Surrogate-model predictions

| Compound | Space group | System | Functional | Migration barrier [eV] |
|---|---|---|---|---|
| HfO2 | Pca2_1, #29 | interstitial Bi diffusion, polar orthorhombic, q = +3 | surrogate r2SCAN meta-GGA | 2.06 |